Q: What does an ML model of the study of adsorption in HSE06 (starting from r2SCAN+rVV10's structures) give for a (101) slab of AsSI in Pnma, No. 62?
A: The ΔE_ads(CO) at the HSE06 level is -0.06 eV.

Q: What does ML-RPBE give for a (10-11) slab of Ga3NiAlB3 in R3, No. 146?
A: The ΔE_O (RPBE) is -0.83 eV.

Q: What does ML-RPBE give for the (0001) surface of YTa4S8 in P-6m2?
A: The ΔE_N (RPBE) is 0.82 eV.

Q: What does ML-RPBE give for a (011) slab of Ac3Mg2Ba3In in Amm2, No. 38?
A: The RPBE-calculated adsorption energy E_ads for CO is -1.54 eV.

Q: What does ML-RPBE give for a (100) slab of Ac4BiSe3 in I4/mmm, No. 139?
A: The ΔE_N (RPBE) is 0.24 eV.

Q: What does ML-RPBE give for a (310) slab of CdGa2Se4 in I4/m, No. 87?
A: The ΔE_S (RPBE) is 0.47 eV.

Q: What does an ML model of the study of adsorption in HSE06 (starting from r2SCAN's structures) give for a (110) slab of Al10Sn2O19 in Cmc2_1, No. 36?
A: The ΔE_ads(OH) at the HSE06 level is 0.96 eV.

Q: What does an ML model of the study of adsorption in HSE06 (starting from r2SCAN's structures) give for a (100) slab of K4Zn4Ni3Sn3O15 in P4_322, No. 95?
A: The H adsorption energy (HSE06) is -0.68 eV.

Task: estimate the ML-r2SCAN result for a (211) slab of Mg2InNbO6 in Fm-3m, No. 225.
Answer: oxygen adsorption energy calculated with the r²SCAN functional 1.85 eV

Task: estimate the ML-RPBE result for the (001) surface of Ti4Fe5Ga in P4/mmm.
Answer: ΔE_C (RPBE) 0.42 eV

Q: What does ML-BEEF-vdW, on RPBE's structures give for the (10-10) surface of Mg2VIn4Ag7Pt2 in P6/mmm?
A: The E_ads(H) from BEEF-vdW is -0.10 eV.

Task: estimate the ML-r2SCAN result for a (101) slab of ScAu2Sb in P4/mmm, No. 123.
Answer: OOH adsorption energy using the regularized-restored SCAN (r²SCAN) functional 2.54 eV

Q: What does an ML model of the study of adsorption in HSE06+D4 (starting from r2SCAN's structures) give for the (111) surface of SrPd6P2 in Pa-3?
A: The adsorption energy E_ads of COOH calculated using HSE06 with the D4 dispersion correction is -1.62 eV.

Task: estimate the ML-r2SCAN result for a (100) slab of HoCr4Ag8 in I4/mmm, No. 139.
Answer: oxygen adsorption energy calculated with the r²SCAN functional -1.57 eV

Q: What does ML-BEEF-vdW, on RPBE's structures give for a (100) slab of CrAlS3 in P2_1/m, No. 11?
A: The E_ads(F) from BEEF-vdW is 0.67 eV.

Task: estimate the ML-r2SCAN result for a (111) slab of Mn4Fe3S7 in Cmme, No. 67.
Answer: hydrogen adsorption energy calculated with the r²SCAN functional 0.08 eV